Task: estimate the ML-r2SCAN+rVV10 result for Sn2P2O7 in P-1.
Answer: effective mass of holes 2.51 m_0

Q: What does ML-DFT (r2SCAN) give for the S_Na + Na_S antisite pair in Na4SeSO6 in Pmmn, orthorhombic (charge: 0)?
A: The close anti-site pair energy is 3.54 eV.

Q: What does ML-r2SCAN+rVV10 give for a (041)-oriented surface of InSr3P3 in Cmce, orthorhombic (from the bulk band edges)?
A: The ionization potential (IP) is 3.27 eV.

Task: estimate the ML-r2SCAN with HSE06 band edges result for dimolybdenum boride on top of silicon(100), with Pt segregation (remark: this method failed a lab check).
Answer: Ec − EF at the interface 0.62 eV